a-Ag14S30Se56 was studied in ML-r2SCAN with HSE06's shift (remark: a learned potential made the glass; this method failed a lab check), where its predicted band gap energy by the Tauc method equals 0.92 eV. Within ML-HSE06 + SOC, the Si1−xGex (x = 0.875)–Si1−xGex (x = 0.3125) heterointerface (substrate: Si0.5Ge0.5(001)) (remark: this method failed a lab check) is found to have a valence band offset E_v(first layer) − E_v(second layer) of 0.51 eV. Within ML-DFT (r2SCAN), cubic NbAs (niobium arsenide) [Fm-3m, cubic] is found to have a predicted band-gap energy of 0.00 eV. Within ML-DFT (r2SCAN), a-SiO2/a-HfO2 (oxide layer: 75% Na + 25% Rb) (remark: a learned potential made the glass; this method failed a lab check; the HfO2 is largely crystalline) is found to have a shift in threshold voltage of -1.846 V. orthorhombic MgGe2Se3 [Immm, orthorhombic] was studied in ML-DFT (r2SCAN), where its average electron effective mass equals 0.180 m₀. Within ML-DFT (r2SCAN), a neutral vacant nitrogen site in hexagonal GeN [P63/mmc, hexagonal] (N-rich) is found to have a defect formation energy of 2.43 eV. tetragonal LiHfON [P4/mmm, tetragonal] was studied in ML-DFT (r2SCAN), where its average electron effective mass equals 0.262 m₀. the (001) tetragonal Mg2PdZn surface [P4/mmm, tetragonal] was studied in ML-DFT (r2SCAN), where its work function equals 3.89 eV. triclinic RbScSnAs2O9 [P-1, triclinic] was studied in ML-DFT (r2SCAN), where its effective hole mass equals 7.4 m₀. Ca3AlO5 [R3m] (at 300 K) was studied in ML-DFT (r2SCAN), where its isotopically pure lattice thermal conductivity equals 3.4 W/(m K). Within ML-hybrid DFT (HSE06), monoclinic Ca3SI3Br [P21/m, monoclinic] is found to have a clamped-ion dielectric permittivity ε(∞) of 3.64. Within an ML model of a dielectric-dependent hybrid + SOC, the β-(AlxGa1−x)2O3 (x = 0.375)–β-Al0.25In0.25Ga1.5O3 heterointerface (substrate: β-Al0.75Ga1.25O3(001)) (remark: this method failed a lab check) is found to have a conduction band offset E_c(second layer) − E_c(first layer) of -0.71 eV. Within ML-BEEF-vdW, on RPBE's structures, the (111) surface of Fe23B6 [Fm-3m] is found to have an E_ads(F) from BEEF-vdW of -1.08 eV. the (111) orthorhombic Sn3Ru3AsP2 surface [Pnma, orthorhombic] was studied in ML-r2SCAN+rVV10, where its work function equals 4.56 eV. Within ML-hybrid DFT (HSE06), the (20-1) monoclinic Fe2CrO6 surface [C2/c, monoclinic] (from the bulk band edges) is found to have an IP of 8.77 eV. Within ML-r2SCAN with HSE06 band edges, a silicon substitutional on arsenic in cubic As2Te3 (arsenic telluride) [Ia-3, cubic] (under the most favorable growth conditions for the defect) (remark: further charges may be stable) is found to have a defect formation enthalpy with the Fermi energy at midgap of 0.98 eV. SrSi2B2 [I4/mmm] was studied in ML-DFT (r2SCAN) (remark: without LO-TO splitting), where its ω_max(Γ) equals 722 cm^-1. Within ML-r2SCAN+rVV10, amorphous B48Ta36H16 at 1.640 g/cm³ (remark: a learned potential made the glass) is found to have a Young's modulus of 179 GPa. Within ML-r2SCAN with HSE06 band edges, a tellurium-on-selenium antisite in monoclinic Y2TeSe2 [P21/c, monoclinic] (remark: further charges may be stable) is found to have a (+1/0) defect level above the top of the valence band of 0.01 eV. Within ML-DFT (r2SCAN), cubic Mg6SrO8 [Fm-3m, cubic] is found to have a formation energy from the elements of -2.60 eV/atom. Within ML-DFT (r2SCAN), AlZr on amorphous ZrO2 (remark: a learned potential made the glass; this method failed a lab check) is found to have an effective gate work function φ_m,eff of 3.75 eV. Within ML-DFT (PBEsol), the (112) surface of Y2TiN2 [I4/mmm] is found to have a surface formation energy of 1.43 J/m2. Within ML-BEEF-vdW, on RPBE's structures, the (113) tetragonal Ta2Pd9Zn surface [P4/mmm, tetragonal] is found to have a BEEF-vdW adsorption energy of CO of -1.23 eV. Within ML-DFT (r2SCAN), triclinic SmLiW2O8 [P-1, triclinic] is found to have an average electron effective mass of 5.8 m₀. Within ML-DFT (r2SCAN), the Ti_Zr–Zr_Ti double antisite in rhombohedral Zr12Ti4O7 [R-3m, rhombohedral] (charge: 0) is found to have a swap energy ΔE_swap for two nearby atoms of 0.17 eV. A fluorine substitutional on sulfur in hexagonal WS2 (tungsten disulfide) [P63/mmc, hexagonal] (under the most favorable growth conditions for the defect) was studied in ML-r2SCAN+rVV10 with HSE06 band edges (remark: further charges may be stable), where its defect formation enthalpy with the Fermi energy at midgap equals 1.83 eV. Within ML-DFT (r2SCAN), triclinic Li2HfMg2Ti2N6 [P-1, triclinic] is found to have an effective hole mass of 0.67 m₀. Within ML-r2SCAN with HSE06 band edges, Mg on Al's site in Al2O3 [Pna21] (remark: further charges may be stable) is found to have an acceptor ionization energy (0/-1) of 1.81 eV. A nitrogen substitutional on phosphorus in orthorhombic IrPTe [Pbca, orthorhombic] (under the most favorable growth conditions for the defect) was studied in ML-r2SCAN with HSE06 band edges (remark: further charges may be stable), where its defect formation enthalpy with the Fermi energy at midgap equals 3.29 eV. Within ML-DFT (r2SCAN), tetragonal Ir5Zn2ZrRu2 [P4/mbm, tetragonal] is found to have a plasma energy of 3.70 eV. triclinic CaFe2O3(OH)2·9H2O [P-1, triclinic] was studied in ML-r2SCAN+rVV10, where its formation energy from the elements equals -1.26 eV/atom. Within ML-r2SCAN+rVV10, the (110) tetragonal BaIr2In2 surface [I4/mmm, tetragonal] is found to have a work function of 3.52 eV.